These calculated values have been blurred a little, so none is exact

4H-SiC, nearest-neighbor S_C–B_C pair by approximate HSE06 → binding energy Eb (B_C^- + S_C^0 → (B_C–S_C)^-, positive means attraction) 0.07 eV
α-quartz GeO2 (#152), Zr hopping between interstitial positions, 2+ charge state by approximate r²SCAN (remark: At the highest saddle the closed shell isn't the lowest electronic state) → migration energy along [0 0 1] 2.86 eV
Si, nearest-neighbor C_i–Sb_Si pair by approximate HSE06 → binding energy Eb (neutral pair from neutral constituents, positive means attraction) 0.65 eV
GaAs, nearest-neighbor Si_Ga–Se_As pair by approximate HSE06 → binding energy Eb (Se_As^+ + Si_Ga^+ + 2 e⁻ → (Se_As–Si_Ga)^0, positive means attraction) -0.2 eV
ZrSiO4 (I41/amd), vacancy of O next to a vacancy of Zr by approximate HSE06 (remark: the host may rearrange around v_O–v_Zr(+3); v_O–v_Zr(+3) may not be converged; the host may rearrange around v_O–v_Zr(+2); v_O–v_Zr(+2) may not be converged) → (3+/2+) defect level above the top of the valence band 0.47 eV
HfZrO4 (Pc), N on O's site next to a vacancy of O, an ordered alloy by approximate HSE06 (remark: a level of N_O–v_O may be missing) → binding energy Eb (N_O^- + v_O^- → (N_O–v_O)^2-, positive means attraction) 0.23 eV
monoclinic ZrO2 (#14), Ca hopping between interstitial positions, 2+ charge state by approximate r²SCAN → barrier to migration along the (-1 0 2) plane 2.33 eV
monoclinic HfO2, nearest-neighbor S_O–In_Hf pair by approximate HSE06 (remark: In_Hf–S_O(+7) may not be converged; the host may rearrange around In_Hf(+1); S_O(+8) may not be converged; a level of In_Hf–S_O may be missing) → binding energy Eb (Fermi level at the host's own trapped hole's level, positive means attraction) 1.4 eV